Machine-learning estimates, not calculations

Calculations on As on O's site next to Nb on Hf's site in HfO2 (Pca21) with surrogate HSE (remark: shallow levels aren't counted) yield a transition level above valence band (+2/0) of 2.23 eV.
Calculations on a defect pair of Pt at the C position and a Si vacancy in β-SiC with estimated HSE (remark: shallow levels aren't counted) yield a transition level above valence band (+2/+1) of 0.72 eV.
With ML-HSE, we obtain for S on O's site next to a vacancy of O in alpha-Al2O3 (R-3c) a binding energy (positive if they attract) (S_O(0) + v_O(+1) → S_O–v_O(+1)) of 0.64 eV.